Estimates from a network trained on simulations for real and hypothetical materials (not simulated directly)

When R-3m CuAlO2(01-12) on Pm-3m BaSnO3(110) is calculated with ML-r²SCAN+rVV10 with HSE06 band edges, the valence band offset ΔEv (positive if lower in BaSnO3) is 2.10 eV. When P42/nmc ZrO2(001) on Fd-3m MgAl2O4(110) is calculated with ML-r²SCAN+rVV10 with HSE06 band edges, the valence band offset ΔEv (positive if lower in MgAl2O4) is -0.12 eV.